Approximate values from a learned model for possibly hypothetical materials:

According to ML-r²SCAN, MoRh3 on AlN(0001) has a γ_int of 2.3 J m-2.
According to ML-r²SCAN, CdS(000-1) with a MoB overlayer has a γ_int of 1.6 J m-2.
At the ML-r²SCAN level, α-Ga₂O₃(11-20) with a MoSi₂ overlayer shows a γ_int of -0.6 J m-2.
At the ML-r²SCAN level, AuIn2 on InAs(001) shows a γ_int of 0.7 J m-2.
At the ML-r²SCAN level, InAlAs₂(001) with an In overlayer shows a γ_int of 0.3 J m-2.
At the ML-r²SCAN level, AlGaAs₂(001) with a Hf overlayer shows a γ_int of -0.4 J m-2.
At the ML-r²SCAN level, Ca2In on AlGaAs2(001) shows a γ_int of -1.0 J m-2.
At the ML-r²SCAN level, ZnS(110) with a VNi₂Ga overlayer shows a γ_int of 0.8 J m-2.
According to ML-r²SCAN, TiNi on InGaP2(001) has a γ_int of -0.4 J m-2.
At the ML-r²SCAN level, RhTe on CdSe(0001) shows a γ_int of 0.4 J m-2.
According to ML-r²SCAN, AlP(001) with a VP₄ overlayer has a γ_int of 1.2 J m-2.
At the ML-r²SCAN level, ZnO(000-1) with an Au₃Zn overlayer shows a γ_int of 0.7 J m-2.
At the ML-r²SCAN level, PdSb2 on GaN(10-10) shows a γ_int of 1.8 J m-2.
At the ML-r²SCAN level, Ta3B4 on diamond(001) shows a γ_int of 4.5 J m-2.
At the ML-r²SCAN level, GaN(10-10) with a Li overlayer shows a γ_int of -0.1 J m-2.
According to ML-r²SCAN, SiGe(001) with a C₄₉-TiSi₂ overlayer has a γ_int of 1.4 J m-2.
At the ML-r²SCAN level, K on CdSe(0001) shows a γ_int of -2.1 J m-2.
At the ML-r²SCAN level, InAs(001) with a SrGe overlayer shows a γ_int of -0.5 J m-2.
At the ML-r²SCAN level, TiPt3 on AlN(000-1) shows a γ_int of 1.8 J m-2.
At the ML-r²SCAN level, H-terminated diamond(110) with a Ca₂N overlayer shows a γ_int of -0.3 J m-2.
According to ML-r²SCAN, Sc5Si3 on Si(001), with segregated Se has a γ_int of 0.4 J m-2.
According to ML-r²SCAN, AlN(0001) with a Sc₃CoC₄ overlayer has a γ_int of 1.6 J m-2.
At the ML-r²SCAN level, AlP(110) with a HfGe₂ overlayer shows a γ_int of 0.7 J m-2.
According to ML-r²SCAN, GaN(000-1) with a Ti₃SiC₂ overlayer has a γ_int of -1.5 J m-2.